ML-r²SCAN gives Ca₈NbIn₉GaNi₂ (P6₃mc) a daylight through a 10 nm film of 24 %.
ML-r2SCAN+rVV10 shifted to the HSE06 gap gives C₄H₆YFO₆ (C2/m) an estimated onset above band gap of 0.19 eV.
ML-r²SCAN predicts that Ba₁₄Al₁₄Ge₂₃C (Amm2) has a cohesive energy of 3.9 eV/atom.
ML-r2SCAN+rVV10 shifted to the HSE06 gap predicts that KNdSe₂ (R3̄m) has a direct absorption at 589 nm of 0 per μm.
ML-r2SCAN+U shifted to the HSE06 gap predicts that SrLaCoRuO₆ (Pc) has an efficiency of an ideal solar cell 0.5 μm thick by direct absorption of 14 %.
ML-r²SCAN predicts that Cr₃Pt (C2/m) has a density of 10 g/cm³.
ML-r2SCAN+rVV10 gives PdZn₂ (Cmce) a net moment of 0.00 μB/atom.
ML-r2SCAN+rVV10 predicts that melt-quenched amorphous indium-germanium-selenium (11 at.% In, 21 at.% Ge and 68 at.% Se) (remark: a learned potential made the glass) has a mean coordination of 3.
ML-r²SCAN predicts that Pt₄Zn₅O₁₀ (P1̄) has a net moment of 0.00 μB/atom.
ML-r²SCAN predicts that SrMnGeP2 (I-4m2) has a width of hyperbolic range of 0.00 eV.
ML-r2SCAN+U shifted to the HSE06 gap predicts that Mn₄Fe₄F₂₅ (P1) has an onset of direct absorption at 1 per μm of 2.8 eV.
ML-r2SCAN+rVV10 gives melt-quenched amorphous Zn₂₂.₆Sn₁₃.₄Ga₅.₉O₅₈.₂ (remark: a learned potential made the glass) a mean coordination of the cations of 4.9.
ML-r2SCAN+rVV10 and r2SCAN gives TlGeBr₃ (Pm3̄m) a mean longitudinal polar phonon of 18 meV.
ML-r²SCAN predicts that Ni₃Ta₇O₂₀ (Cc) has a magnetisation of 0.07 T.
ML-r²SCAN gives ordered Y₂Mg₀.₅Zn₀.₅Pd₂ (Cmcm) a resistivity times mean free path of 18 ×10⁻¹⁶ Ω m².
ML-r2SCAN with HSE06 band edges gives the ZrNi₂Si₂/diamond(001) interface (remark: this method failed a lab check) a hole barrier of 1.0 eV.
ML-r²SCAN gives Sr₂MgNi₃Al₄ (P4̄m2) a resistivity times mean free path along worst axis of 24 ×10⁻¹⁶ Ω m².
ML-HSE predicts that Lu3AsVS7 (P63) has a reflectance below the gap of 0.21.
ML-r²SCAN predicts that TiRu₄V₃ (I4/mmm) has a universal anisotropy index of 0.06.
ML-r²SCAN predicts that ordered AgIn₀.₅Ga₀.₅S₂ (I4̄) (evaluated at temperature T = 300 K) has a lattice thermal diffusivity of 0.5 mm²/s.
ML-r²SCAN predicts that Ba₅Al₁₁Ir₂Os₄ (P2/m) has a Young's modulus of 79 GPa.
ML-r²SCAN gives BaLaPt₄ (P6/mmm) a width of hyperbolic range of 0.00 eV.
ML-HSE predicts that a BaBeCl₄(010) slab (Pnma) (from the bulk band edges) has an electron affinity of 1.4 eV.
ML-r²SCAN predicts that CdInAgAu₃ (Pm) has a reflectance (450 nm) of 72 %.
ML-r²SCAN predicts that Rh₂Pt₈Sb (C2/m) has an interband ε2 (0.5 eV) of 170.
ML-HSE gives InCrO₄ (P2/c) a reflectance below the gap of 0.19.
ML-r²SCAN gives Ba2Si5N8 (Pmn21) a mean phonon frequency of 518 cm-1.
ML-r2SCAN + spin-orbit coupling gives Rb₂LiIrCl₆ (Fm3̄m) a r2SCAN gap with the coupling of 1.8 eV.
ML-r2SCAN+rVV10 predicts that Y₂InP (R3̄m) has a width of hyperbolic range of 0.00 eV.
ML-r²SCAN predicts that Pt2IrCu (Pmm2) has an interband ε2 (2 eV) of 26.
ML-HSE predicts that Ni₅GaF₈ (I4̄) has an estimated band gap with spin-orbit coupling of 1.3 eV.
ML-r²SCAN predicts that LaAl₃SiC₄ (C2/m) (evaluated at temperature T = 300 K) has a lattice thermal diffusivity of 5 mm²/s.